Machine-learning estimates, not calculations

1. MgO, Li-Ag pair (Li(Mg)–Ag(Mg)): estimated hybrid DFT (HSE06) (remark: shallow levels aren't counted) transition level below conduction band (+1/0) 6.37 eV
2. AlN, Mg-In pair (Mg(Al)–In(Al)): estimated hybrid DFT (HSE06) (remark: shallow levels aren't counted) transition level below conduction band (0/-1) 4.87 eV
3. quartz (O2Si) [P3221], Li-I pair (Li(Si)–I(O)): estimated hybrid DFT (HSE06) (remark: shallow levels aren't counted) transition level below conduction band (+1/0) 4.85 eV
4. theta-Al2O3, Y-Ga pair (Y(Al)–Ga(O)): ML-estimated hybrid DFT (HSE06) (remark: shallow levels aren't counted) transition level below conduction band (+1/0) 3.13 eV
5. orthorhombic HfO2 [Pca21], O-Na pair (O(i)–Na(Hf)): ML-hybrid DFT (HSE06) (remark: shallow levels aren't counted) transition level below conduction band (-1/-3) 4.14 eV
6. Ge, O-As pair (O(Ge)–As(Ge)): estimated hybrid DFT (HSE06) (remark: shallow levels aren't counted) transition level below conduction band (+1/-1) 0.26 eV
7. Si, P-Ag pair (P(Si)–Ag(Si)): ML-predicted hybrid DFT (HSE06) (remark: shallow levels aren't counted) transition level below conduction band (0/-1) 0.29 eV
8. GaP, Sr-In pair (Sr(Ga)–In(Ga)): estimated hybrid DFT (HSE06) (remark: shallow levels aren't counted) transition level below conduction band (+1/0) 2.17 eV
9. 3C-CSi, Be-P pair (Be(i)–P(Si)): ML-hybrid DFT (HSE06) (remark: shallow levels aren't counted) transition level below conduction band (+3/+1) 0.85 eV